V-Pt-Al compound V5PtAl6 [Cmmm, #65]; ML-r²SCAN; absorptive part ε_2 of the interband dielectric function averaged from 800 to 2500 nm 34.8
I4/mmm In(110) on I4/mcm Ta2B(001); ML-r²SCAN+rVV10; ΔΦ (In relative to Ta2B) -0.96 eV